We used a machine-learned model to estimate what the named method would give for every value below; these are not calculations or measurements. Some random noise has been added.

Method: estimated HSE06; property: pair binding energy (neutral defects, positive if bound); structure: a nearest-neighbor Be_Ge–Zn_i pair in zincblende Si0.5Ge0.5 (F-43m, ordered alloy); value: 2.04 eV.
The estimated r²SCAN number for the best-site segregation energy of an interface between V and Si(110) containing Te substituting for Si (remark: an idealized interface) is about -2.0 eV.
The estimated HSE06 number for the trap binding energy (last interstitial only, all species neutral, positive if trapped) of a dopant-vacancy complex of composition Ga4V in diamond cubic elemental silicon after capturing one Sc atom in an interstitial position is 2.1 eV.
Evaluating the work of adhesion (energy per area to part the interface into relaxed surfaces, leaving the impurity where the energy is lower) for the interface between W(110) and Ti$_{2}$N(111) containing an amount of Ti equivalent to 1/3 ML (remark: not checked against measurements) with estimated r²SCAN gives 2.13 J/m2.
In this work, the best-site segregation energy for substitutional Se at an interface site in the Ir/Ge(001) stack (remark: an idealized interface) at the estimated r²SCAN level is about -2.1 eV.
We consider the TiB/Si(110) heterointerface hosting the B-on-Si substitution (remark: an idealized interface), for which the estimated r²SCAN segregation energy (best interface site versus semiconductor bulk, negative values favour pile-up) is about -1.6 eV.
Within estimated r²SCAN+rVV10, the relaxed interfacial work of separation for the Ta(110)/β-gallia-type Al$_{2}$O$_{3}$(100) interface after the addition of 1.2e15 atoms/cm² of S (remark: this method failed a lab check: a work of adhesion's change between two substrates) comes to 0.3 J/m2.
With estimated HSE06, the total association energy (energy released when the vacancy and all dopants come together, all species neutral) for the vacancy-dopant cluster MgAl2V in diamond-cubic Ge (Fd-3m) is 2.4 eV.
